ML estimates for materials that may not exist:

Calculations on iridium(111) in contact with litharge-structured tin monoxide (001) with ML-r2SCAN+rVV10 with HSE06 band edges yield an n-type Schottky barrier height of -0.08 eV.